Every entry in this file is a machine-learned estimate of what the listed functional would return, not a calculated or measured result. Some random noise has been added.

The ML-HSE06 number for the defect-defect binding energy of the 1NN complex of an extra B atom between lattice sites with W at a site normally held by Ge in Ge (remark: all defects neutral) is 2.3 eV.
Modelling the dopant-decorated vacancy AlSe3V in silicon (remark: all defects neutral) with ML-HSE06, one finds that the cumulative binding energy is 9.17 eV.
In the case of a dopant-vacancy complex of composition Sn3SeV in Si (Fd-3m) (remark: all defects neutral), the overall binding energy from ML-HSE06 is about 5.0 eV.
Note that the ML-HSE06 pair binding energy (energy of the isolated neutral defects minus that of the neutral pair) for Ge (Fd-3m) with an interstitial N atom sitting right next to one Zr atom in an interstitial position is 2.73 eV.
The ML-HSE06 functional places the pair binding energy (energy of the isolated neutral defects minus that of the neutral pair) for Si with Ag at a site normally held by Si sitting right next to Al substituting for Si at about 0.6 eV.
[ML-HSE06] The sequential binding energy (energy with which the preformed neutral cluster holds one further neutral interstitial) for germanium containing an interstitial C atom attached to a dopant-vacancy complex of composition In4V is about 2.9 eV.
